Approximate values from a learned model (not first-principles results)

| crystal | space group | system | functional | remark | (0/−1) acceptor level above the valence band [eV] |
|---|---|---|---|---|---|
| Ba2Mg(BO3)2 | R-3m, #166 | substitutional Li on the Mg site | ML-DD-RSH-CAM | further charges may be stable | 1.66 |
| C10H16ClNO | P21 | F on O's site | ML-hybrid DFT (HSE06) | further charges may be stable | 4.19 |
| CsBaP | P4/nmm | interstitial H | ML-DD-RSH-CAM | further charges may be stable | 1.73 |
| Ge3O4 | P21/c | O vacancy | ML-DD-RSH-CAM | further charges may be stable | 2.86 |
| yttrium fluoride (YF3) | Pnma, #62 | substitutional Ca on the Y site | ML-DD-RSH-CAM | further charges may be stable | 3.14 |
| yttrium iron telluride (Y3FeTe6) | Cmc2_1, #36 | Fe on the Te site | ML-r²SCAN+rVV10 with HSE06 band edges | further charges may be stable | 0.78 |
| ordered CdSe0.5S0.5 | P-4m2, #115 | substitutional N on the S site | ML-hybrid DFT (HSE06) | further charges may be stable | 0.43 |
| AgFeSeS | C2/m, #12 | S vacancy | ML-r²SCAN with HSE06 band edges | further charges may be stable | 1.11 |
| vanadium ruthenium arsenide (VRuAs) | F-43m, #216 | substitutional Sb on the As site | ML-r²SCAN with HSE06 band edges | further charges may be stable | 1.20 |
| magnesium platinum nitride (Mg23PtN16) | P1, #1 | N vacancy | ML-DD-RSH-CAM | further charges may be stable | 2.29 |
| Sr2TiO3F2 | P4/nmm, #129 | substitutional C on the O site | ML-r²SCAN with HSE06 band edges | further charges may be stable | 2.68 |
| BaCuSeF | P4/nmm, #129 | substitutional Ni on the Cu site | ML-hybrid DFT (HSE06) | further charges may be stable | 1.83 |
| lutetium gallium sulfide (Lu5GaS9) | P-1, #2 | substitutional Mg on the Ga site | ML-hybrid DFT (HSE06) | further charges may be stable | 0.41 |
| BaSi12H12 | C2/c | H vacancy | ML-DD-RSH-CAM | further charges may be stable | 2.07 |
| WN2 | Fd-3m | Ti on W's site | ML-hybrid DFT (HSE06) | further charges may be stable | 0.57 |
| cesium dysprosium sulfide (CsDyS4) | P4/nbm, #125 | substitutional Br on the S site | ML-hybrid DFT (HSE06) | further charges may be stable; 4f levels left out | 0.67 |
| Cd6Si3TcGe3P15 | Cc | P vacancy | ML-DD-RSH-CAM | further charges may be stable | 0.77 |
| Y2Si2O7 | P21/m | Mg on Y's site | ML-hybrid DFT (HSE06) | further charges may be stable | 0.95 |
| hafnium tin oxide (HfSnO4) | Cmmm, #65 | substitutional Co on the Hf site | ML-r²SCAN with HSE06 band edges | further charges may be stable | 1.55 |
| B1 AlN | - | native N interstitial | ML-hybrid DFT (HSE06) | further charges may be stable | 2.36 |
| magnesium mercury zinc selenide (MgHgZn2Se4) | I-42m, #121 | substitutional Li on the Hg site | ML-hybrid DFT (HSE06) | further charges may be stable | 0.11 |
| copper tantalum vanadium telluride (Cu6TaVTe8) | P-42m, #111 | Ta on the Cu site | ML-r²SCAN+rVV10 with HSE06 band edges | further charges may be stable | 1.15 |
| BiTa7O19 | P-6c2 | Zr on Ta's site | ML-r²SCAN with HSE06 band edges | further charges may be stable | 0.82 |
| Nb2Zn3Cd2O10 | P-1 | Zn on Nb's site | ML-r²SCAN with HSE06 band edges | further charges may be stable | 1.16 |